Machine-learning estimates for known or invented materials

According to ML-r2SCAN and r2SCAN+rVV10, ordered BaSe₀.₅S₀.₅ in R3̄m, rhombohedral has an electronic dielectric constant of 4.6.
At the ML-HSE06 + SOC level, the Si₁₋ₓGeₓ (x = 0.59375)/Hg₀.₂₅Zn₀.₃₇₅Mg₀.₃₇₅S heterojunction on InP(001) (remark: this method failed a lab check) shows a hole barrier from Si₀.₄₀₆₂₅Ge₀.₅₉₃₇₅ into Hg₀.₂₅Zn₀.₃₇₅Mg₀.₃₇₅S of 1.6 eV.
According to ML-r2SCAN with HSE06 band edges, an Al-for-Ge substitution in calcium metagermanate in P1̄, triclinic (in the growth environment that most promotes this defect) (remark: further charges may be stable) has a defect formation energy at mid-gap of 0.8 eV.
According to ML-DFT (r2SCAN), a dilute Pd solute in elemental tin in Fd3̄m, cubic has a solution enthalpy referenced to the pure solute element of 0.2 eV.
At the ML-r2SCAN+rVV10 with HSE06 band edges level, a P6₃/mmc V₂GaC(0001)/Pmn2₁ Cu₂CdSiS₄(010) Schottky contact, lattice match 3 (remark: this method failed a lab check) shows a Schottky barrier to the conduction band of 1.2 eV.
According to ML-DFT (r2SCAN), Li8Ti3Fe4P6 in P42/mnm has a formation enthalpy of -0.7 eV per atom.
According to ML-DD-RSH-CAM with spin-orbit coupling, Fe₇AlO₁₂ in P1̄, triclinic has a predicted bandgap of 3.8 eV.
According to ML-DFT (r2SCAN), PdSi on GaN(10-10) has an interface energy E_int of 1.1 J m-2.
At the ML-DFT (r2SCAN) level, amorphous Al₂O₃ with a crystalline Ti₃HfC₄ overlayer (remark: a learned potential made the glass) shows an unrelaxed Wad of 1.4 J m-2.
According to ML-r2SCAN with HSE06's shift, amorphous Ge35In11Te23S31 (remark: a learned potential made the glass; this method failed a lab check) has a predicted Tauc bandgap Eg of 0.7 eV.
At the ML-RPBE level, the (001) Zr₈Ni₃In surface in P4/mmm, tetragonal shows an Ead of C using RPBE of 0.2 eV.
At the ML-DFT (r2SCAN) level, the Mo host with Br solute at T = 750 K shows a GB segregation free energy of -1.7 eV.